Machine-learning estimates, not calculations

Within estimated r²SCAN+rVV10, I4/mmm Pt2Si(101) on R-3m KLuS2(0001) (remark: this method failed a lab check: work of separation) is found to have a work of separation of 0.6 J/m².

Within estimated r²SCAN+rVV10, Pm-3m BaNbO3(110) on Fm-3m K2Te(110) (remark: this method failed a lab check: work of separation) is found to have a work of separation of 0.8 J/m².

Within estimated r²SCAN+rVV10, a ruthenium diarsenide (101)/cuprous chromite (1-102) junction is found to have a work of separation of 1.3 J/m².

Within estimated r²SCAN+rVV10, Fm-3m Li3Sb(110) on R-3 CaSnO3(10-14) is found to have a work of separation of 1.3 J/m².